# Learned estimates of DFT results (not first-principles results)

At the ML-r2SCAN+rVV10 with HSE06 band edges level, the face-centered cubic Pt (110)/cubic PbS (100) interface (remark: this method failed a lab check) shows a φ<sub>Bn</sub> of 0.1 eV.

According to ML-r2SCAN+rVV10 with HSE06 band edges, Fm-3m ErSb(100) on F-43m ScAuSn(110) (remark: this method failed a lab check; 4f levels left out) has a φ<sub>Bn</sub> of 0.2 eV.

According to ML-r2SCAN+rVV10 with HSE06 band edges, the 3C-Ag (111)/matlockite-type BaHCl (001) interface (remark: this method failed a lab check) has a φ<sub>Bn</sub> of 1.9 eV.

At the ML-r2SCAN+rVV10 with HSE06 band edges level, the orthorhombic Y<sub>3</sub>Ge<sub>5</sub> (011)/α-GaF<sub>3</sub> (10-11) interface, fit 2 (remark: this method failed a lab check) shows a φ<sub>Bn</sub> of 1.1 eV.

At the ML-r2SCAN+rVV10 with HSE06 band edges level, the cubic TiC (100)/InSe (0001) [P6<sub>3</sub>/mmc] interface (remark: this method failed a lab check) shows a φ<sub>Bn</sub> of -0.1 eV.

At the ML-r2SCAN+rVV10 with HSE06 band edges level, the MgCu2-type YPt<sub>2</sub> (110)/tetragonal Ca<sub>4</sub>As<sub>2</sub>O (001) interface (remark: this method failed a lab check) shows a φ<sub>Bn</sub> of 0.7 eV.

At the ML-r2SCAN+rVV10 with HSE06 band edges level, the L12-ordered CuAu<sub>3</sub> (111)/cubic CdTe (110) interface (remark: this method failed a lab check) shows a φ<sub>Bn</sub> of 0.3 eV.

At the ML-r2SCAN+rVV10 with HSE06 band edges level, the cubic Pd<sub>3</sub>Sn (110)/rhombohedral InF<sub>3</sub> (11-20) interface (remark: this method failed a lab check) shows a φ<sub>Bn</sub> of 1.3 eV.